Crystal, Space group, System, Functional, Surface energy σ [J/m2]
(110) triclinic Zn3Si(FeF4)4F6 surface, "P1, No. 1", -, ML-r2SCAN meta-GGA, 0.4
Ca4Ru, Cmce, (130) surface, ML-r2SCAN meta-GGA, 0.5
rhombohedral indium zirconium nitride (InZr2N2), "R3m, No. 160", (10-11) facet, ML-r2SCAN meta-GGA, 1.4
Ta2Rh2Pt, C2/m, (001) surface, ML-r2SCAN meta-GGA, 2.3
monoclinic rubidium hafnium sulfide (RbHf2S4), "P2_1/m, No. 11", (12-2) facet, ML-r2SCAN meta-GGA, 0.4
(100) orthorhombic YAsSe surface, "Pnma, No. 62", -, ML-r2SCAN meta-GGA, 0.7
Ca4MgNiSi2, I4/mcm, (411) surface, ML-r2SCAN meta-GGA, 0.8
monoclinic zirconium gallium silicide (Zr3Ga2Si4), "C2, No. 5", (130) facet, ML-r2SCAN meta-GGA, 1.6
(001) tetragonal Ca4BiSbN surface, "I4mm, No. 107", -, ML-r2SCAN meta-GGA, 0.5
(001) monoclinic BiInTeS2 surface, "P2_1/m, No. 11", -, ML-r2SCAN+rVV10, 0.3
tetragonal magnesium hafnium zirconium nitride (MgHf2ZrN), "P4/mmm, No. 123", (100) facet, ML-r2SCAN meta-GGA, 1.7
triclinic Y5Co2Au2 intermetallic, "P-1, No. 2", (010) facet, ML-r2SCAN meta-GGA, 1.0